None of the values below was calculated or measured; each is a machine-learned estimate of what the named method would yield. Some random noise has been added.

With exchange and correlation described by ML-estimated r2SCAN, the impurity-modified work of separation for an interface holding O at a coverage of 1/2 ML between Cu (111) and N-terminated tungsten carbide-structured TaN (101̄2) (remark: not checked against measurements) is 0.3 J m⁻².
ML-estimated r2SCAN | YVO₄ (100) covered first with 7.9 Cl atoms per square nanometre and then with Re (0001) (remark: not checked against measurements) | relaxed interfacial work of separation | 0.15 J m⁻²
The interfacial work of separation (both surfaces relaxed, impurity retained by the one that binds it more strongly) that ML-estimated r2SCAN+rVV10 assigns to Pt (111) bonded to PdCoO₂ (011̄2) with S at 6.8 atoms per nm² in between (remark: this method has passed no lab check, and failed one on pairs that react) is about 0.8 J m⁻².
The ML-estimated r2SCAN number for the relaxed film-substrate work of separation of Ni (111) on β-silicon nitride-structured Si₃N₄ (0001) with 2.0 N atoms per square nanometre trapped beneath the film (remark: not checked against measurements) is 1.90 J m⁻².
Within ML-estimated r2SCAN, the work of separation after relaxation for LiF (110) covered first with 5.2 atoms of Si per square nanometre and then with In (101) (remark: not checked against measurements) comes to about 0.3 J m⁻².
Here the relaxed separation energy per unit area for tungsten carbide-structured TaN (101̄0) covered first with 4.0 Si atoms per square nanometre and then with CoAl (110) (remark: this method has passed no lab check, and failed one on pairs that react) is given by ML-estimated r2SCAN+rVV10 as 1.19 J m⁻².
The predicted relaxed separation work for the Sr (111)/W₂B (101) boundary decorated with 1.62 ML of O (remark: this method has passed no lab check, and failed one on pairs that react), using ML-estimated r2SCAN+rVV10, is about 1.7 J m⁻².
Method: ML-estimated r2SCAN+rVV10; property: interfacial work of separation (both surfaces relaxed, impurity retained by the one that binds it more strongly); structure: Ir (111) deposited over N at an areal density of 4.1 nm^-2 on baddeleyite-structured HfO₂ (111) (remark: this method failed a lab check: a work of adhesion's change between two substrates); value: about 0.9 J m⁻².
According to ML-estimated r2SCAN+rVV10, the impurity-modified work of separation for a layer of Cu (111) on a substrate of ε-TaN-structured TaN (112̄0) with Cr impurities at 3.8e14 cm⁻² sandwiched between them (remark: this method has passed no lab check, and failed one on pairs that react) equals 1.6 J m⁻².
